| crystal | space group | theory | remark | result |
|---|---|---|---|---|
| La₂AmAl₂F₁₄ | P2/c, monoclinic | ML-HSE06 | - | optical permittivity ε_opt 2.35 |
| amorphous Sn43In39Sb18 oxide | - | ML-r²SCAN+rVV10 | a learned potential made the glass | E-modulus 115 GPa |